Surrogate-model predictions (not calculations)

Crystal	Symmetry	Case	Theory	Remark	Result
CdBi4P4S	R3m	neutral S vacancy, S-rich	ML-r2SCAN+rVV10	-	formation energy 2.08 eV
tetragonal CsSrVO4·8H2O	I4_1md	-	ML-DFT (r2SCAN)	without LO-TO splitting	highest zone-center phonon 3674 cm-1
RbK2Br3	P-3m1	-	ML-r2SCAN+rVV10	-	predicted band gap 4.98 eV
orthorhombic Y3GaSe6	Cmc2_1	(021) surface	ML-r2SCAN+rVV10	-	surface energy 0.65 J/m2
cubic LiRuZnSb	F-43m	(111) surface	ML-r2SCAN+rVV10	-	surface energy 0.88 J/m2
H in Pt at 650 K	-	-	ML-DFT (r2SCAN)	-	free energy of segregation to grain boundaries -0.13 eV
hexagonal CdS	P6_3/mmc	(10-10) surface	ML-r2SCAN+rVV10	-	surface energy 0.56 J/m2
InAl7N8	Cm	Mg on In's site	ML-hybrid DFT (HSE06)	further charges may be stable	transition level above valence band (0/-1) 0.63 eV
rhombohedral CaScAsSe	R3m	(01-18) surface, from the bulk band edges	ML-hybrid DFT (HSE06)	-	ionization potential 4.40 eV
YCu2 contact to 3C-SiC(100)	-	-	ML-r2SCAN with HSE06 band edges	this method failed a lab check	electron barrier 0.48 eV
cubic Zn3Ta2Al18	Fd-3m	-	ML-DFT (r2SCAN)	-	mean linear thermal expansion at 300 K 13.4 ppm/K
orthorhombic Ca2Gd2O5	Pbam	-	ML-DFT (r2SCAN)	-	formation energy -3.41 eV/atom
monoclinic Ca14InSi9Ni28	Pm	(101) surface	an ML model of the study of adsorption in HSE06+D4 (starting from r2SCAN+rVV10's structures)	-	adsorption energy of H by HSE06+D4 -1.04 eV
amorphous In46S41Ga13	-	-	ML-r2SCAN with HSE06's shift	a learned potential made the glass; this method failed a lab check	predicted Tauc gap 0.75 eV
monolayer Bi2Se3 on Pt3Sn(111)	-	-	ML-r2SCAN+rVV10	-	unrelaxed work of separation 0.83 J/m²
tetragonal SiBS2	I-42d	S antisite on the B site (SB)	ML-r2SCAN with HSE06 band edges	further charges may be stable	transition level above valence band (0/-1) 0.96 eV
tetragonal CuPtTeO6	P4_2nm	-	ML-hybrid DFT (HSE06)	-	electronic permittivity 5.81
monoclinic Ba4Sr2As3I3	C2	-	ML-DFT (r2SCAN)	-	shear modulus 15.3 GPa
Pm-3m CsPbCl3(100) on Pna21 MgGeN2(010)	-	-	ML-r2SCAN+rVV10 with HSE06 band edges	-	valence offset (film less substrate) 1.46 eV
a-Si0.5Al0.39K0.11O1.64	-	-	ML-r2SCAN with HSE06's shift	a learned potential made the glass; this method failed a lab check	predicted Tauc gap 6.36 eV
rhombohedral YIn3Se6	R-3c	-	ML-hybrid DFT (HSE06)	-	predicted band gap 1.00 eV
a-Sn0.74Al0.18In0.08O1.87	-	-	ML-r2SCAN+rVV10	a learned potential made the glass	density 6.18 g/cm³
a-La0.58Hf0.35Pb0.07O1.64	-	-	ML-r2SCAN+rVV10	a learned potential made the glass	formation energy -3.61 eV/atom
Cu16Sn7RuTe8S16	P1	(100) surface	ML-r2SCAN+rVV10	-	surface energy 0.51 J/m2